Surrogate-model predictions

With ML-HSE06, we obtain for substitutional Ca on the Al site adjacent to an extra N atom between lattice sites in wurtzite AlN (P63mc) a Fermi-level-dependent binding energy at mid-gap of 0.43 eV. With ML-predicted HSE06, we obtain for the F-on-O substitution as a nearest neighbour of the S-on-O substitution in rutile SnO2 (remark: shallow levels aren't counted) an energy of the +7/+5 transition above the valence band top of 0.37 eV. Calculations on S on interstitial sites in the -2 charge state in diamond with ML-predicted r2SCAN yield an energy barrier for diffusion (excluding formation) of 3.8 eV. With ML-HSE06, we obtain for Re on the Ga sublattice immediately neighbouring the C_Ga substitutional defect in wurtzite GaN (P63mc) a binding energy (attraction positive) for C_Ga(+1) + Re_Ga(+3) → C_Ga–Re_Ga(+4) of -0.33 eV.